Learned estimates of DFT results for real and hypothetical materials (not calculations).

With ML-r2SCAN+rVV10, we obtain for amorphous Si53Ca26Al21 oxide (remark: a learned potential made the glass) a density of 2.65 g/cm³.
With ML-r2SCAN+rVV10, we obtain for Ac6Ag2At8Pb3 (P1) (at 300 K) an isotopically pure lattice thermal conductivity of 0.55 W/(m K).
Calculations on AcBiO2S (P1) with ML-r²SCAN yield a static dielectric constant of 26.9.
Calculations on Au(111)/Sr-terminated orthorhombic perovskite-structured SrHfO₃(010) with ML-r2SCAN+rVV10 (remark: this method failed a lab check) yield a work of separation of 0.79 J/m².
Calculations on SrMoO₄ (I4̄2d, No. 122) with ML-r²SCAN yield a bulk modulus of 64 GPa.
With ML-r²SCAN, we obtain for Nb3VO8 (Cm) a shear modulus of 52 GPa.
With ML-r2SCAN+rVV10, we obtain for Mg₃SbP (P2₁/m, No. 11) a hole mass of 0.49 m_e.
With ML-RPBE, we obtain for the (1 3 1) surface of La₃CBi (Cmmm, No. 65) an adsorption energy of H by RPBE of -0.81 eV.